- Zn2CrAs3O8 (space group R-3): ML-r2SCAN+U (remark: without LO-TO splitting) highest zone-center phonon frequency 821 cm-1